crystal	symmetry	case	theory	remark	result
Ca2NiS6Te	No. 87	-	ML-r²SCAN+U	-	mean electron effective mass 0.67 m_e
BeAs16Ge7Se32	P-43m	(100) surface	ML-r2SCAN	-	ionization energy 5.24 eV
Au10CaPd2RhSc	No. 140	-	ML-r2SCAN	-	plasma frequency 4.04 eV
glassy ZrMoSi (atomic ratio Zr:Mo:Si = 52:37:11)	-	-	ML-r2SCAN	a learned potential made the glass	density 7.39 g/cm³
Al16Co3Ti4	No. 123	-	ML-r2SCAN	-	predicted band gap 0.00 eV
Cr2RuS5	P21/c	-	ML-r²SCAN+rVV10	-	formation energy -0.83 eV/atom
magnesium monosulfide	No. 160	sulfur vacancy, in the growth that favours it most	ML-r²SCAN with HSE06 band edges	further charges may be stable	formation energy with Fermi level in mid gap 1.17 eV
AuCuS2Se2	No. 11	-	ML-r²SCAN, quasi-harmonic to first order	-	mean linear thermal expansion at 300 K by r2SCAN 12.2 10⁻⁶/K
1L-BiOI on a Pt(100) electrode	-	-	ML-r²SCAN+rVV10 with HSE06 band edges	this method failed a lab check	electron barrier -0.25 eV
a-SiO2/a-HfO2 interface with In–Th oxide interlayer (cation ratio 50:50)	-	-	ML-r2SCAN	a learned potential made the glass; this method failed a lab check; the HfO2 is largely crystalline	threshold shift -0.214 V
hexagonal VP(10-10) deposited on orthorhombic Ba5Sb4(001)	-	-	ML-r²SCAN+rVV10	this method failed a lab check	work of separation 0.88 J/m²
LaRu2Ge2	I4/mmm	neutral Ge vacancy, Ge-rich	ML-r2SCAN	-	formation energy 4.18 eV
Mg2TiCo9	P4/mmm	-	ML-r2SCAN	-	plasma frequency 4.11 eV
Ca4O21Ta6Zn2	No. 4	-	ML-r2SCAN	-	predicted band gap 3.84 eV
junction between BaSnO3 and SrHfO3 grown on LaScO3(001)	-	-	an ML model of a dielectric-dependent hybrid + SOC	this method failed a lab check	electron barrier from the first layer into the second 3.11 eV
cubic perovskite caesium magnesium fluoride	-	-	ML-r2SCAN	-	static dielectric constant 7.1